Tl(0001)/1L-WS2 by ML-r2SCAN+rVV10 -> work of separation without relaxation 0.4 J m-2
Cs2Pt3Se4 (Fmmm) by ML-r²SCAN -> estimated band-gap energy 1.5 eV
amorphous Ti0.7Al0.3O1.85–4H-SiC interface by ML-r2SCAN with hybrid band edges (remark: a learned potential made the glass; this method failed a lab check) -> CBM of Ti0.7Al0.3O1.85 relative to 4H-SiC -0.2 eV
β-Al1.5Ga0.5O3/β-Ga2O3 on β-Al1.5Ga0.5O3(001) by an ML model of a dielectric-dependent hybrid with spin–orbit coupling (remark: this method failed a lab check) -> VBM of β-Al1.5Ga0.5O3 relative to β-Ga2O3 -0.3 eV
Zn3Ba2Zr3 (Immm, No. 71) by ML-r²SCAN -> heat of formation -0.1 eV per atom
Cd3In3Ir8Pd4 (R3m, No. 160) by ML-r²SCAN -> Drude plasma frequency 3.8 eV
fcc Pt(110)/orthorhombic perovskite NaMgF3(010) stack, coincidence cell 2 by ML-r2SCAN+rVV10 (remark: this method failed a lab check) -> ideal work of separation (W_sep) 0.7 J m-2
Nb3Mn3C (Fm-3m, No. 225) by ML-r²SCAN -> Drude plasma frequency 1.5 eV
In2Ga14Se21S2 (10-11) (P-3m1, No. 164), from the bulk band edges by ML-HSE06 -> valence band maximum below the vacuum level 6.0 eV
rhombohedral NaRhO2(0001)/cubic CdS(100) heterostructure, coincidence cell 2 by ML-r2SCAN+rVV10 with HSE06 band edges -> VBM of NaRhO2 relative to CdS 0.8 eV
junction between β-Al0.25In0.5Ga1.25O3 and β-AlxIn1−xGaO3 (x = 0.75), strained to β-Al0.5Ga1.5O3 (−201) by an ML model of a dielectric-dependent hybrid with spin–orbit coupling (remark: this method failed a lab check) -> VBM of β-Al0.25In0.5Ga1.25O3 relative to β-Al0.75In0.25GaO3 0.3 eV
V3Ge on amorphous Al2O3 by ML-r²SCAN (remark: a learned potential made the glass; this method failed a lab check) -> WF_eff 4.1 eV
interface between Fe(110) and RuB2(110) by ML-r2SCAN+rVV10 (remark: this method failed a lab check) -> separation work 4.6 J m-2
tetragonal YSi2(103)/tetragonal NaMgAs(101), coincidence cell 3 by ML-r2SCAN+rVV10 with HSE06 band edges (remark: this method failed a lab check) -> n-type SBH 1.0 eV
C6H4KIO3 (P21/c), I vacancy by ML-HSE06 (remark: further charges may be stable) -> (+/0) CTL above the VBM 1.9 eV
NbNiSi (2 1 0) (Pnma, No. 62) by ML-RPBE -> energy of nitrogen adsorption with the revised Perdew–Burke–Ernzerhof (RPBE) functional -0.9 eV
MgHfSe3 (R-3, No. 148) by ML-r2SCAN+rVV10 -> shear modulus 32 GPa
AgZnGa4 (1 1 0) (P2/c, No. 13) by ML-r²SCAN -> vacuum work function 4.2 eV
interface between Cu(111) and SrO(001) by ML-r2SCAN+rVV10 with HSE06 band edges -> n-type SBH 2.5 eV
Ba4Na3ScO9 (I4/mmm, No. 139) by ML-r²SCAN -> B_0 72 GPa
V4CP3 (0001) (P63/mmc, No. 194) by ML-r²SCAN -> E_surf 2.4 J m-2
Mn2CuZn6 (C2/m) by ML-r²SCAN -> B_0 100 GPa
KCoMn2S6 (0001) (P-31m, No. 162) by ML-r2SCAN+U -> valence band maximum below the vacuum level 3.3 eV
Hf4GeC2S (10-13) (P-6m2, No. 187) by ML-r²SCAN -> E_surf 2.0 J m-2